# ML estimates for materials that may not exist

Calculations on Sr2MgAg2 (P4/mbm) with ML-DFT-r2SCAN yield a reflectance (λ = 633 nm) of 73 %.